Crystal & Space group & Functional & d ln μ/d ln V of the magnetic moment μ \\
\hline
CaLa2Cu2O7 & I4/mmm, tetragonal & ML-r2SCAN+U & 0.5 \\
Ga2CoF8 & P-1, triclinic & ML-r2SCAN+U+rVV10 & 0.0 \\
CaCo2Sn2 & P4/nmm, tetragonal & ML-r2SCAN meta-GGA & 1.7 \\
SrV4O8 & C2/m & ML-r2SCAN+U & 0.1 \\
AgCo2F6 & P-1, triclinic & ML-r2SCAN+U & 0.1 \\
Ba2MnO4 & P31m & ML-r2SCAN+U & 0.2 \\
In4CoRh & C2/c, monoclinic & ML-r2SCAN meta-GGA & 2.8 \\
Sc4Co3Rh & Pmmm, orthorhombic & ML-r2SCAN meta-GGA & 2.3 \\
Ni2HfO4 & Fd-3m, cubic & ML-r2SCAN+U & 0.0 \\
Sr5Ca3V2Zn2Ga5Pt3 & R3m, rhombohedral & ML-r2SCAN meta-GGA & 0.5 \\
FeAlWTe3 & P2_1/m, monoclinic & ML-r2SCAN+rVV10 & 0.4 \\
Ca2Ir4Ge3As & P-4m2 & ML-r2SCAN meta-GGA & 2.6 \\
Ta3MnZn2C & F-43m & ML-r2SCAN meta-GGA & 1.4 \\
ZnNiMnO4 & Imma & ML-r2SCAN+U & 0.4 \\
Na2Cu3(SeO3)4 & P-1, triclinic & ML-r2SCAN+U & 0.0 \\